Surrogate-model predictions (not first-principles results):

rhombohedral Ho2TeO2 (R3m, #160), O on the Ho site (OHo), under the most favorable growth conditions for the defect by ML-r2SCAN+rVV10 with HSE06 band edges (remark: further charges may be stable) → energy of formation for net charge +1 with the electron chemical potential at the VBM 4.50 eV
orthorhombic AsOBr3 (C222, #21), calculated at 300 K by ML-r2SCAN+rVV10 → phononic part of the thermal conductivity 0.59 W/(m K)
monoclinic Re2MoCa2O12 (C2/c, #15) by ML-r2SCAN → average volume per atom 14.6 Å^3/atom
CaMgFeGa2 (I-4m2) by ML-r2SCAN → reflectance at 650 nm 56.6 %
BaHgMo2F12 (P-1) by ML-r2SCAN+U → fractional change in magnetic moment per fractional change in volume -0.02
tetragonal AlZn4Ag3Sr2 (P-4m2, #115) by ML-r2SCAN → imaginary dielectric function ε2 (interband only) at 1.5 eV 22.1
hexagonal Ag2LaYP2 (P63/mmc, #194) by ML-r2SCAN → minimum plasma frequency 2.01 eV
Ag2ZrF6 (P-62m), neutral F vacancy, F-rich by ML-r2SCAN → formation energy before relaxation 5.6 eV
La6Bi3PSe2 (P4/mmm) by ML-r2SCAN+rVV10 → ρ × λ (best axis) 29.0 ×10⁻¹⁶ Ω m²
AlAs0.625Sb0.375/CdS0.75Se0.25 on Al0.5Ga0.5Sb(001) by ML-HSE06 with spin–orbit coupling → estimated bandgap of CdS0.75Se0.25 1.57 eV
tetragonal AgZn3Ca2Ge4 (P-4m2, #115) by ML-r2SCAN → σ_abs/V for a small spherical nanoparticle in water at λ = 400–700 nm 13.7 μm²/μm³
tetragonal Sc2Be3O5F2 (I4/mmm, #139) by ML-r2SCAN → polaron-renormalized electron effective mass 3.36 m₀